Estimates for ideal, clean interfaces

According to ML-predicted r2SCAN+rVV10, Ti(0001) (P6$_{3}$/mmc) deposited on CuInTe$_{2}$(001) (I$\bar{4}$2d) (remark: this method failed a lab check: work of separation) has an ideal work of separation of 2.46 J/m^2.
According to ML-predicted r2SCAN+rVV10, Nb$_{2}$Se$_{3}$(10$\bar{1}$) (P2$_{1}$/m) deposited on MoTe$_{2}$(001) (P2$_{1}$/m) has an ideal work of separation of 0.35 J/m^2.
At the ML-predicted r2SCAN+rVV10 level, a Ga(010)/Pd-terminated PdCoO$_{2}$(0001) (delafossite structure) stack (remark: this method has passed no lab check, and failed one on pairs that react) shows an ideal work of separation of 4.11 J/m^2.
At the ML-predicted r2SCAN+rVV10 level, an Ag(111)/RuSi(110) (caesium chloride structure) stack (remark: this method has passed no lab check, and failed one on pairs that react) shows an ideal work of separation of 2.26 J/m^2.
At the ML-predicted r2SCAN+rVV10 level, Ta(110) (Im$\bar{3}$m) deposited on Ir$_{2}$P(111) (Fm$\bar{3}$m) shows an ideal work of separation of 4.89 J/m^2.
At the ML-predicted r2SCAN+rVV10 level, ScTe(10$\bar{1}$1) (P6$_{3}$/mmc) deposited on MoP(0001) (P$\bar{6}$m2) shows an ideal work of separation of 3.16 J/m^2.
According to ML-predicted r2SCAN+rVV10, TbHg(100) (Pm$\bar{3}$m) deposited on PrCd(100) (Pm$\bar{3}$m) has an ideal work of separation of 2.59 J/m^2.
At the ML-predicted r2SCAN+rVV10 level, MgI$_{2}$(0001) (P$\bar{3}$m1) deposited on KH(110) (Fm$\bar{3}$m) shows an ideal work of separation of 0.15 J/m^2.
According to ML-predicted r2SCAN+rVV10, Co$_{2}$FeAl(100) (Fm$\bar{3}$m) deposited on Mo$_{2}$B(001) (I4/mcm) has an ideal work of separation of 5.52 J/m^2.
According to ML-predicted r2SCAN+rVV10, Pt3Sn(111) on C-ended W2C(110) (ζ-Fe2N structure) (remark: this method has passed no lab check, and failed one on pairs that react) has an ideal work of separation of 2.9 J/m^2.
At the ML-predicted r2SCAN+rVV10 level, PtGe(001) (Pnma) deposited on TaB(010) (Cmcm) shows an ideal work of separation of 4.06 J/m^2.
At the ML-predicted r2SCAN+rVV10 level, ZrSiS(001) (P4/nmm) deposited on V$_{3}$Sb(110) (Pm$\bar{3}$n) shows an ideal work of separation of 2.67 J/m^2.
At the ML-predicted r2SCAN+rVV10 level, LiF(100) (Fm$\bar{3}$m) deposited on Ba$_{2}$SnO$_{4}$(001) (I4/mmm) shows an ideal work of separation of 0.52 J/m^2.
According to ML-predicted r2SCAN+rVV10, Mo$_{3}$Ga(100) (Pm$\bar{3}$n) deposited on TiRe(100) (Pm$\bar{3}$m) has an ideal work of separation of 6.07 J/m^2.
At the ML-predicted r2SCAN+rVV10 level, a Ru(0001)/TeO$_{2}$(101) (paratellurite structure) stack (remark: this method failed a lab check: a work of adhesion's change between two substrates) shows an ideal work of separation of 1.39 J/m^2.
At the ML-predicted r2SCAN+rVV10 level, RuSb$_{2}$(110) (Pnnm) deposited on InSb(110) (F$\bar{4}$3m) shows an ideal work of separation of 0.73 J/m^2.